Estimated by a model fitted to DFT

crystal, symmetry, system, theory, remark, result
monoclinic HfO₂, -, Be–In defect pair (Be_Hf–In_Hf), ML-HSE06 hybrid DFT, shallow levels aren't counted, trap level E_t − E_v (2+/1+) 0.26 eV
wurtzite GaN, -, C–Ta defect pair (C_Ga–Ta_Ga), ML-predicted HSE06 hybrid DFT, -, binding energy (positive if bound) for neutral defects 1.12 eV
wurtzite AlN, P63mc, Mo on Al's site next to Ti on Al's site, ML-HSE06 hybrid DFT, -, binding energy (positive if bound) for Fermi energy at mid-gap -0.26 eV
monoclinic Ga₂O₃, -, Ca–N defect pair (Ca_Ga–Nᵢ), ML-estimated HSE06 hybrid DFT, shallow levels aren't counted, trap level E_t − E_v (1-/2-) 3.24 eV
4H-SiC, -, S–W defect pair (S_C–W_C), estimated HSE06 hybrid DFT, shallow levels aren't counted, trap level E_t − E_v (1+/0) 2.7 eV
α-Al₂O₃, R3̄c, Li–H defect pair (Li_Al–Hᵢ), ML-estimated HSE06 hybrid DFT, shallow levels aren't counted, trap level E_t − E_v (0/1-) 1.15 eV
alpha-quartz SiO2, P3221, As on Si's site next to interstitial Li, ML-predicted HSE06 hybrid DFT, shallow levels aren't counted, trap level E_t − E_v (0/2-) 7.29 eV
zinc-blende InP, F4̄3m, vacancy–Fe defect pair (V_P–Feᵢ), ML-HSE06 hybrid DFT, -, binding energy (positive if bound) for V_P¹⁺ + Feᵢ⁰ → (V_P-Feᵢ)¹⁺ 1.16 eV
cubic C, Fd3̄m, B–In defect pair (B_C–In_C), ML-predicted HSE06 hybrid DFT, -, binding energy (positive if bound) for B_C¹⁻ + In_C¹⁺ + h⁺ → (B_C-In_C)¹⁺ 3.11 eV
beta-Si₃N₄, -, In–Si defect pair (In_Si–Si_N), ML-predicted HSE06 hybrid DFT, -, binding energy (positive if bound) for neutral defects 3.98 eV
cubic MgO, Fm3̄m, Ge–Ti defect pair (Ge_Mg–Ti_Mg), ML-estimated HSE06 hybrid DFT, shallow levels aren't counted, trap level E_t − E_v (0/1-) 5.82 eV
zinc-blende GaAs, -, Ga–Nb defect pair (Ga_As–Nb_Ga), estimated HSE06 hybrid DFT, shallow levels aren't counted, trap level E_t − E_v (0/1-) 1.1 eV